Calculated results with some random noise added

formula	space group	case	functional	E_bind for (B_Si-Si_Hf)^{×} from B_Si^{×} + Si_Hf^{×} (isolated defects minus complex) [eV]
HfSiO4	I41/amd	Si on the Hf site adjacent to B substituting for Si	approximate HSE06	1.75